Estimates, from a fitted model

# ML-estimated Debye temperature [K]; ML-estimated highest phonon frequency [meV]; ML-estimated average atomic volume [Å^3]
Ag3In0.02As0.98S3: 138 45 21.1
Ca4Y2Ti2Si6O23: 602 130 12.11
Sr(MnGa)6: 365 34 16.25
TaNi2In: 241 24 14.34
Li0.95Y0.05Pd2Al: 311 52 13.68
Sb5MgGe2: 227 30 27.2
SrBe13: 941 110 10.37
CaYbGaCu4Ag: 244 30 17.51
CeNbGe3: 294 35 19.75
Pt0.85Nb1.8V0.2S4: 284 55 17.88
SmAs3O6: 295 100 15.14
Ti10Cs8F3BO: 167 63 30.4
W2Si: 403 57 14.29
cubic MgRuAu4 (space group No. 216): 201 31 16.35
Al1.9Fe0.1GeO5: 714 120 10.40
SrAg2SnSe4: 164 29 26.5
Zn0.7Sr0.3: 225 23 23.7
LaLiGa: 228 39 24.4
CaInRh: 240 27 21.8
AgP: 235 49 19.16
ZnInSeO: 228 65 19.74
V6AlSiN4: 640 81 10.35
Ba7Sn10: 173 19 36.2
Yb2AlFe2: 244 39 19.35
NaGd2Ge2: 262 29 24.7
Ba2Li11Ca2Br4N5: 342 78 17.68
Y2Ge4B9C2: 555 140 11.30
Cr0.8Ni0.2: 517 37 11.94
LaFeIn: 208 25 23.7
LaRh9Si4: 363 49 14.59
SrSb2: 203 20 31.4
trigonal GePt7Sb4 (space group No. 164): 198 28 18.25